Estimated by a model fitted to DFT

| compound | method | remark | W_sep [J/m2] |
|---|---|---|---|
| Fm-3m NdTe(100) on F-43m TiNiSn(110) | ML-r2SCAN+rVV10 | this method failed a lab check: work of separation | 1.69 |
| P63/mmc Mg(0001) on Pm-3m TmTl(110) | ML-r2SCAN+rVV10 | - | 1.46 |